{"compound": "Cu4FeIn3Te8 (copper iron indium telluride)", "space_group": "No. 81", "method": "ML-DFT-r2SCAN", "shear modulus of elasticity [GPa]": 20.6}
{"compound": "Ba3Ga3FeB2Ir", "space_group": "I4/mmm", "method": "ML-DFT-r2SCAN", "shear modulus of elasticity [GPa]": 25.0}
{"compound": "CaCoF5 (calcium cobalt fluoride)", "space_group": "No. 12", "method": "ML-r2SCAN+U", "shear modulus of elasticity [GPa]": 27.5}
{"compound": "SSnN2", "space_group": "No. 31", "method": "ML-r2SCAN+rVV10", "shear modulus of elasticity [GPa]": 38.8}
{"compound": "BaSrNb4O12 (barium strontium niobium oxide)", "space_group": "No. 131", "method": "ML-r2SCAN+U", "shear modulus of elasticity [GPa]": 100}
{"compound": "SrSc2SiO6", "space_group": "No. 62", "method": "ML-DFT-r2SCAN", "shear modulus of elasticity [GPa]": 71}
{"compound": "La4SnTe4 (lanthanum tin telluride)", "space_group": "No. 12", "method": "ML-r2SCAN+rVV10", "shear modulus of elasticity [GPa]": 22.2}
{"compound": "Hf4ZrTi3", "space_group": "Pmm2", "method": "ML-DFT-r2SCAN", "shear modulus of elasticity [GPa]": 48.4}
{"compound": "TiTa2W2Mo4", "space_group": "C2/m", "method": "ML-DFT-r2SCAN", "shear modulus of elasticity [GPa]": 101}
{"compound": "Sb2O5", "space_group": "Pnma", "method": "ML-DFT-r2SCAN", "shear modulus of elasticity [GPa]": 74}
{"compound": "CsTa2Nb2Cl11 (cesium tantalum niobium chloride)", "space_group": "No. 51", "method": "ML-DFT-r2SCAN", "shear modulus of elasticity [GPa]": 12.1}
{"compound": "BaLaO (barium lanthanum oxide)", "space_group": "No. 123", "method": "ML-DFT-r2SCAN", "shear modulus of elasticity [GPa]": 15.7}
{"compound": "Ni6Ir16Ru13", "space_group": "R-3m", "method": "ML-DFT-r2SCAN", "shear modulus of elasticity [GPa]": 191}
{"compound": "CuAgSbCl2", "space_group": "P-1", "method": "ML-r2SCAN+rVV10", "shear modulus of elasticity [GPa]": 9.2}
{"compound": "Pb2Ca(OH)6", "space_group": "No. 14", "method": "ML-r2SCAN+U", "shear modulus of elasticity [GPa]": 15.5}
{"compound": "K5Rb3Ta3Nb5O24", "space_group": "No. 1", "method": "ML-DFT-r2SCAN", "shear modulus of elasticity [GPa]": 61}